# Estimates from a network trained on simulations (not calculations)

Compound  Symmetry  Functional  Remark  Highest phonon wavenumber at q = 0 (without LO–TO splitting) [cm-1]
Sr2AlMoO6  I4/mmm  ML-r2SCAN+U+rVV10  without LO-TO splitting  847
HfRh  Pm-3m  ML-r²SCAN  without LO-TO splitting  131
NaTiF4  Pbcn  ML-r2SCAN+U  without LO-TO splitting  607
SmHoO₄ (samarium holmium oxide)  C2/m, no. 12  ML-r²SCAN  without LO-TO splitting  885
Sc₂MoN₄ (scandium molybdenum nitride)  Imma, no. 74  ML-r²SCAN  without LO-TO splitting  835
Rb6CuSi2O8  Amm2  ML-r²SCAN  without LO-TO splitting  950
Sc6OsO12  C2  ML-r²SCAN  without LO-TO splitting  764
CaSn2O2(OH)2  P21/m  ML-r2SCAN+rVV10  without LO-TO splitting  3571
GeRuO4  R-3m  ML-r²SCAN  without LO-TO splitting  751
Ni3SrO4  Pmn21  ML-r²SCAN  without LO-TO splitting  650
Hf₂Si₃Ni₂Te₂S₃  Fmm2, no. 42  ML-r2SCAN+rVV10  without LO-TO splitting  476
BaCrS2  P4/nmm  ML-r²SCAN  without LO-TO splitting  328
ordered MgTe₀.₅Se₀.₅  R3m, no. 160  ML-r2SCAN+rVV10  without LO-TO splitting  297
CoVO₄ (cobalt vanadium oxide)  P2/c, no. 13  ML-r2SCAN+U  without LO-TO splitting  832
CoTaTe5  Cmcm  ML-r2SCAN+rVV10  without LO-TO splitting  241
Ni₂AlSbO₆  R3, no. 146  ML-r2SCAN+U  without LO-TO splitting  725